compound & symmetry & system & theory & energy to exchange two nearby atoms [eV] \\
\hline
ZnPt$_6$Mn & P4/mmm, #123 & Mn–Pt antisite pair, charge: 0 & ML-DFT-r2SCAN & 0.51 \\
lutetium orthovanadate & I4$_1$/a, #88 & Lu–V antisite pair, charge: 0 & ML-DFT-r2SCAN & 4.74 \\
RhGe & P213 & Ge and Rh on each other's sites, charge: 0 & ML-DFT-r2SCAN & 2.93 \\
Zn$_4$LaCa$_2$Si$_4$ & Immm, #71 & Si–Zn antisite pair, charge: 0 & ML-DFT-r2SCAN & 0.01 \\
CaSn2O3 & Pcca & Sn and Ca on each other's sites, charge: 0 & ML-r2SCAN+rVV10 & 1.57 \\
Ag$_3$VB$_2$O$_7$ & Pbcn, #60 & Ag–V antisite pair, charge: 0 & ML-DFT-r2SCAN & 3.44 \\
PuP$_4$I$_3$O$_{16}$ & P2$_1$/c, #14 & Pu–P antisite pair, charge: 0 & ML-DFT-r2SCAN & 3.60 \\
Bi$_3$S$_4$ & R$\bar{3}$, #148 & Bi–S antisite pair, charge: 0 & ML-DFT-r2SCAN & 0.83 \\
In2GaSiNi4 & P4mm & In and Ga on each other's sites, charge: 0 & ML-DFT-r2SCAN & 0.05 \\
LiZnMn$_3$ & Pm$\bar{3}$m, #221 & Mn–Zn antisite pair, charge: 0 & ML-DFT-r2SCAN & 0.40 \\
Sc$_{10}$Cd$_3$Cu$_2$Si$_3$Ag$_6$S$_{28}$ & Imm2, #44 & Ag–Cd antisite pair, charge: 0 & ML-DFT-r2SCAN & 0.00 \\
Zn6Ga12Al & R-3 & Ga and Al on each other's sites, charge: 0 & ML-DFT-r2SCAN & -0.08 \\